A fitted model's guesses for known or invented materials (not first-principles results):

With ML-r2SCAN+U, we obtain for Ca2MnSiO6 (Ama2) a volume of 12 Å³/atom.
Calculations on Sn₃Mo₆CaSi (P-6m2) with ML-r2SCAN meta-GGA yield a reflectance (633 nm) of 53 %.
With ML-r2SCAN meta-GGA, we obtain for Zr₉SiNi₃Ge₃N₄O₄ (P-1) a rms Fermi velocity of 2.8 ×10⁵ m/s.
With ML-r2SCAN+rVV10, we obtain for ZnGe₇Te₁₆ (P3m1) a states at Fermi level of 0.40 per eV per atom.
With ML-r2SCAN+rVV10 shifted to the HSE06 gap, we obtain for Fe₂₂H₁₆Cl₂CuN₈O₈ (P-1) a birefringence at 589 nm of 0.6.
Calculations on GaSc₄SiN (Cmcm) with ML-r2SCAN meta-GGA yield a colour CIELAB (L*) of 74.
Calculations on MgScSi₃ (I-4m2) with ML-r2SCAN meta-GGA yield an elastic constant (C44) of 33 GPa.
Calculations on Pt₄ZrMg₃ (R-3m) with ML-r2SCAN meta-GGA yield a lowest plasmon of 15 eV.
With ML-r2SCAN meta-GGA, we obtain for TlVO₉S₂ (P2₁2₁2₁) a distance to the next valence band of its spin of 0.00 eV.
With ML-r2SCAN+U, we obtain for calcium orthovanadate (Ca₃V₂O₈) (Cmce) a highest longitudinal phonon frequency at gamma of 946 cm-1.
Calculations on BaRuO4 (I41/amd) with ML-r2SCAN shifted to the HSE06 gap yield a refractive index at 589 nm (across c) of 2.0.
With ML-r2SCAN meta-GGA, we obtain for CaZrY (Cmcm) an interband ε2 (1.25 eV) of 27.